{"formula": "crystalline Ta3YN4/Al2O3 gate stack, with 2 O/nm² at the interface", "xc": "ML-DFT-r2SCAN", "remark": "a learned potential made the glass; this method failed a lab check", "effective work function [eV]": 4.28}
{"formula": "W3Pb/HfO2 gate stack", "xc": "ML-DFT-r2SCAN", "remark": "a learned potential made the glass; this method failed a lab check", "effective work function [eV]": 4.24}
{"formula": "Zr3Cu on amorphous Al2O3 with 2 O/nm² between them", "xc": "ML-DFT-r2SCAN", "remark": "a learned potential made the glass; this method failed a lab check", "effective work function [eV]": 3.71}
{"formula": "BeTa/Al2O3 gate stack, with 2 O/nm² at the interface", "xc": "ML-DFT-r2SCAN", "remark": "a learned potential made the glass; this method failed a lab check", "effective work function [eV]": 3.89}
{"formula": "largely disordered CaZr/HfO2 gate stack", "xc": "ML-DFT-r2SCAN", "remark": "a learned potential made the glass; this method failed a lab check", "effective work function [eV]": 3.32}
{"formula": "Pd3Y/ZrO2 gate stack, with 4.5 O/nm² at the interface", "xc": "ML-DFT-r2SCAN", "remark": "a learned potential made the glass; this method failed a lab check", "effective work function [eV]": 4.62}
{"formula": "crystalline V3HfN4/ZrO2 gate stack, with 4.5 O/nm² at the interface", "xc": "ML-DFT-r2SCAN", "remark": "a learned potential made the glass; this method failed a lab check", "effective work function [eV]": 4.82}
{"formula": "crystalline Mo3ScN4/HfO2 gate stack", "xc": "ML-DFT-r2SCAN", "remark": "a learned potential made the glass; this method failed a lab check", "effective work function [eV]": 3.78}